These calculated values have been blurred a little, so none is exact

alpha-Al2O3 in R-3c, Mg substituting for Al beside La replacing an Al atom
functional: approximate HSE06
E(0/-1) − E_VBM: 1.64 eV

wurtzite AlN, interstitial N adjacent to a single N interstitial
functional: approximate HSE06
+1/0 ionization level above the VBM: 3.67 eV

4H-SiC, nearest-neighbor pair of a vacancy on the C site and a missing C atom
functional: approximate HSE06
transition level above valence band (+3/+2): 0.4 eV

polar orthorhombic HfO2, complex of an Al atom occupying a Hf site and Sr at a Hf site
functional: approximate HSE06
remark: the host may rearrange around Al_Hf–Sr_Hf(+3); the host may rearrange around Al_Hf–Sr_Hf(0)
transition level above valence band (+3/0): 0.66 eV

diamond-cubic Ge, complex of an indium atom occupying a germanium site and indium substituting for germanium
functional: approximate HSE06
0/-1 charge-state transition energy above the VBM: 0.13 eV

bixbyite Sc2O3, O vacancy
functional: approximate HSE06
transition level above valence band (+1/0): 4.33 eV

β-Si3N4, Si vacancy
functional: approximate HSE06
remark: v_Si can rearrange into a lower defect
position of the 0/-1 level above the VBM: 0.99 eV

C in Fd-3m, S on C's site next to S on C's site
functional: approximate HSE06
remark: S_C–S_C(+3) may not be converged
E(+3/+2) − E_VBM: 0.24 eV